Estimated by a model fitted to DFT

At the estimated HSE06 level, Y substituting for Hf next to a V_Hf vacancy in monoclinic HfO2 (remark: shallow levels aren't counted) shows a transition level above valence band (-3/-5) of 2.42 eV.